Machine-learning estimates for possibly hypothetical materials

orthorhombic Ba3AuGa (space group Fmmm, #69)
functional: ML-DFT (r2SCAN)
intraband plasma frequency: 2.37 eV